Approximate values: calculated results with some random noise added.

For a H interstitial paired with a C dopant on an O site in monoclinic ZrO₂ (P2₁/c, no. 14), the transition level above valence band (+1/-1) expected from approximate r²SCAN is about 2.2 eV.
[approximate HSE] The partition energy (inside AlAs less inside GaAs) for Mg in place of Al or Ga at the interface of AlAs on GaAs(001) (1.56×10¹⁴ per cm²) is about 0.11 eV.
Approximate HSE06 + spin-orbit coupling | arsenic incorporated in the film on the silicon site surrounded by 2 titanium and 4 silicon atoms (site 2) in sample 8 of silicon contacted with amorphous Ti₀.₅₀Si₀.₅₀ | shift of the electron barrier | about 0.05 eV
Entry for a N dopant on an O site paired with a N dopant on an O site in corundum (Al₂O₃): approximate r²SCAN transition level above valence band (+2/+1) = about 1.1 eV.
For a Zr dopant on a Sc site paired with a Zr dopant on a Sc site in cubic Sc₂O₃ (Ia-3, no. 206), we find the approximate r²SCAN metastable transition level above valence band (+1/0) to be about 3.7 eV.
Evaluating the unrelaxed work of separation for Ni on amorphous HfSiO4 (remark: a learned potential made the glass) with approximate r²SCAN gives 1.18 J/m².
